Estimates for ideal, clean interfaces

Compound, Functional, Remark, Work of separation [J/m2]
cubic SnF3 (100)/hexagonal MoTe2 (0001) stack, ML-predicted r2SCAN+rVV10, -, 0.16
cubic LaCd (110)/rutile RuO2 (101) stack, ML-predicted r2SCAN+rVV10, -, 3.19
CrB-type TaB (010)/trigonal SiTe2 (0001) stack, ML-predicted r2SCAN+rVV10, -, 3.53
Pnma Nb2C(100) on F-43m CuI(100), ML-predicted r2SCAN+rVV10, this method failed a lab check: work of separation, 1.95
antifluorite Na2Te (111)/palmierite-type Ba3V2O8 (0001) stack, ML-predicted r2SCAN+rVV10, -, 0.62
P-6m2 NbN(10-11) on I4/mcm CuAl2(101), ML-predicted r2SCAN+rVV10, -, 3.03
hexagonal Be (0001)/bcc Li (110) stack, ML-predicted r2SCAN+rVV10, -, 2.02
Cmcm V2B3(111) on Immm Nb3B4(001), ML-predicted r2SCAN+rVV10, -, 4.23
trigonal Ta2C (01-11)/hexagonal CrSb (10-10) stack, ML-predicted r2SCAN+rVV10, -, 2.84
film of Li (110) on MoC (10−10) (tungsten carbide structure), ML-predicted r2SCAN+rVV10, "this method has passed no lab check, and failed one on pairs that react", 2.97
Im-3m W(110) on Pm-3m KMgH3(110), ML-predicted r2SCAN+rVV10, this method failed a lab check: work of separation, 1.96
hexagonal YCu5 (11-21)/hexagonal BeO (11-20) stack, ML-predicted r2SCAN+rVV10, this method failed a lab check: work of separation, 1
hexagonal MnSb (10-10)/cubic PtSn2 (111) stack, ML-predicted r2SCAN+rVV10, -, 1.11
tetragonal Hf2Ge (101)/tetragonal LaCuOSe (101) stack, ML-predicted r2SCAN+rVV10, this method failed a lab check: work of separation, 1.78
Pm-3m NdZn(110) on I4/mcm CoSn2(110), ML-predicted r2SCAN+rVV10, -, 2.26
P6/mmm BaAg5(0001) on Pnma LaYO3(110), ML-predicted r2SCAN+rVV10, this method failed a lab check: work of separation, 1.22
orthorhombic GeS (100)/cubic SnF3 (100) stack, ML-predicted r2SCAN+rVV10, -, 0.19
rutile IrO2 (110)/orthorhombic BaPd (111) stack, ML-predicted r2SCAN+rVV10, -, 2.6
tetragonal Ta2Ni (110)/orthorhombic BaBr2 (001) stack, ML-predicted r2SCAN+rVV10, this method failed a lab check: work of separation, 1.24
tetragonal ZrAl3 (101)/zinc-blende BeTe (110) stack, ML-predicted r2SCAN+rVV10, this method failed a lab check: work of separation, 1.06
tetragonal NbPd3 (101)/tetragonal MnO2 (100) stack, ML-predicted r2SCAN+rVV10, this method failed a lab check: work of separation, 3.84
TaN (10-10) [P-6m2]/rhombohedral La4Ti3O12 (0001) stack, ML-predicted r2SCAN+rVV10, this method failed a lab check: work of separation, 0.69
film of Li (110) on InTaO4 (−111) (wolframite structure), ML-predicted r2SCAN+rVV10, this method failed a lab check: a work of adhesion's change between two substrates, 2.51
bcc Ra (100)/orthorhombic Co2Si (100) stack, ML-predicted r2SCAN+rVV10, -, 1.91
tetragonal PdHg (101)/hexagonal NbB2 (10-11) stack, ML-predicted r2SCAN+rVV10, -, 2.17
rhombohedral BaSnF6 (11-20)/rhombohedral Ba3W2O9 (11-20) stack, ML-predicted r2SCAN+rVV10, -, 0.36
cubic SrTe (100)/tetragonal BaZrN2 (001) stack, ML-predicted r2SCAN+rVV10, -, 0.43
C2/c Cu6Sn5(100) on Pm-3m Pd3Sn(100), ML-predicted r2SCAN+rVV10, -, 2.98
Li(110) on NbC(001) (rock salt structure), ML-predicted r2SCAN+rVV10, "this method has passed no lab check, and failed one on pairs that react", 1.74
monoclinic CaGa4O7 (20-1)/hexagonal Li3As (10-10) stack, ML-predicted r2SCAN+rVV10, -, 2.11
hexagonal Ho (0001)/L12 VRh3 (100) stack, ML-predicted r2SCAN+rVV10, -, 4.49
cubic LuPd (100)/cubic PbSe (110) stack, ML-predicted r2SCAN+rVV10, this method failed a lab check: work of separation, 2.17